According to ML-r2SCAN with HSE06 band edges, AlGaSb2(001) contacted by ZrAg (remark: this method failed a lab check) has a Schottky barrier height for electrons of 0.34 eV.

At the ML-r2SCAN with HSE06 band edges level, c-BN(001) contacted by Ni2B (remark: this method failed a lab check) shows a Schottky barrier height for electrons of 3.18 eV.

According to ML-r2SCAN with HSE06 band edges, AlN(000-1) contacted by NbGe2 (remark: this method failed a lab check) has a Schottky barrier height for electrons of 2.59 eV.

At the ML-r2SCAN with HSE06 band edges level, O-terminated diamond(111) contacted by TiPt8 (remark: this method failed a lab check) shows a Schottky barrier height for electrons of 3.72 eV.